Machine-learning estimates, not calculations

Formula	Method	Remark	Result
Pmmn Ag3Sn(001) on R-3m CuGaO2(01-12)	ML-estimated r²SCAN+rVV10	this method failed a lab check: work of separation	interface separation energy 0.81 J m-2
niobium(110) on a β-silicon nitride-structured silicon nitride (0001) substrate	ML-estimated r²SCAN+rVV10	this method failed its lab check	work of interfacial separation per unit area 3.4 J m-2
hexagonal ruthenium(10-10) on antifluorite sodium telluride (110)	ML-estimated r²SCAN+rVV10	this method failed a lab check: work of separation	interface separation energy 1.49 J m-2
orthorhombic zirconium pentatelluride (021) on hexagonal niobium diboride (0001)	ML-estimated r²SCAN+rVV10	-	interface separation energy 2.41 J m-2
tetragonal MnIr(112) on fcc gold(100)	ML-estimated r²SCAN+rVV10	-	interface separation energy 3.23 J m-2
hexagonal ruthenium(10-10) on cubic hafnium nitride (100)	ML-estimated r²SCAN+rVV10	-	interface separation energy 3.87 J m-2
P63/mmc PdTe(10-10) on I-42d ZnGeAs2(101)	ML-estimated r²SCAN+rVV10	this method failed a lab check: work of separation	interface separation energy 0.53 J m-2
Pmna PdP2O6(210) on Pnnm In4Se3(100)	ML-estimated r²SCAN+rVV10	-	interface separation energy 1.4 J m-2
gallium(010) on a tin dioxide (110) substrate	ML-estimated r²SCAN+rVV10	this method failed a lab check: a work of adhesion's change between two substrates	work of interfacial separation per unit area 1.72 J m-2
P213 CoSi(111) on P63/mmc Ti2GaC(0001)	ML-estimated r²SCAN+rVV10	-	interface separation energy 5.07 J m-2
tetragonal hafnium dihydride (112) on trigonal gallium phosphate (0001)	ML-estimated r²SCAN+rVV10	this method failed a lab check: work of separation	interface separation energy 2.9 J m-2
L21 Co2FeAl(110) on rhombohedral boron(11-20)	ML-estimated r²SCAN+rVV10	this method failed a lab check: work of separation	interface separation energy 3.51 J m-2
CsCl-type YbPd(111) on cubic LaRh2(111)	ML-estimated r²SCAN+rVV10	-	interface separation energy 2.78 J m-2
tetragonal dicobalt boride (211) on bcc potassium(100)	ML-estimated r²SCAN+rVV10	-	interface separation energy 1.39 J m-2
hafnium oxide (011) (Pbca) on trigonal Rb2PtC2(10-10)	ML-estimated r²SCAN+rVV10	-	interface separation energy 0.86 J m-2
Pm-3n Nb3Au(100) on P-6m2 LiPd(10-11)	ML-estimated r²SCAN+rVV10	-	interface separation energy 3 J m-2
cubic ZrRu(100) on monoclinic niobium ditelluride (20-1)	ML-estimated r²SCAN+rVV10	-	interface separation energy 2.51 J m-2
Fm-3m YH2(110) on I4/mmm TiAl3(112)	ML-estimated r²SCAN+rVV10	-	interface separation energy 1.8 J m-2
orthorhombic LaAsTe(101) on tetragonal Ba2ZrO4(001)	ML-estimated r²SCAN+rVV10	-	interface separation energy 0.85 J m-2
wurtz-stannite AgCd2GaS4(010) on trigonal AgScSe2(10-10)	ML-estimated r²SCAN+rVV10	-	interface separation energy 0.87 J m-2
Sc(0001) on Mo-ended Mo3Si(110) (A15 structure)	ML-estimated r²SCAN+rVV10	this method has passed no lab check, and failed one on pairs that react	work of interfacial separation per unit area 4.05 J m-2
hexagonal ruthenium(0001) on hexagonal thulium(10-11)	ML-estimated r²SCAN+rVV10	-	interface separation energy 4.19 J m-2
P6/mmm YGa2(0001) on R-3 BiI3(01-12)	ML-estimated r²SCAN+rVV10	this method failed a lab check: work of separation	interface separation energy 2.51 J m-2
orthorhombic bismuth vanadate (010) on PbFCl-type barium hydride bromide (001)	ML-estimated r²SCAN+rVV10	-	interface separation energy 0.35 J m-2
P42/mnm TaO2(110) on Pm-3m Ti3AlC(100)	ML-estimated r²SCAN+rVV10	-	interface separation energy 2.58 J m-2
B2 TbMg(100) on trigonal magnesium iodide (01-11)	ML-estimated r²SCAN+rVV10	this method failed a lab check: work of separation	interface separation energy 1.05 J m-2
Nb(110) on VSi2(0001) (C40 structure)	ML-estimated r²SCAN+rVV10	this method has passed no lab check, and failed one on pairs that react	work of interfacial separation per unit area 4.63 J m-2
tetragonal yttrium tetraboride (100) on α-V2C(010)	ML-estimated r²SCAN+rVV10	-	interface separation energy 3.19 J m-2
cubic ZrRu(111) on orthorhombic barium titanate (010)	ML-estimated r²SCAN+rVV10	this method failed a lab check: work of separation	interface separation energy 2.12 J m-2
cubic niobium monoxide (100) on C15 PrMg2(110)	ML-estimated r²SCAN+rVV10	-	interface separation energy 2.47 J m-2
titanium disilicide (010) (Cmcm) on tetragonal CdZnTe2(112) [zincblende (110)]	ML-estimated r²SCAN+rVV10	this method failed a lab check: work of separation	interface separation energy 1.21 J m-2
lithium(110) on a calcium stannate (001) substrate	ML-estimated r²SCAN+rVV10	this method failed a lab check: a work of adhesion's change between two substrates	work of interfacial separation per unit area 3.05 J m-2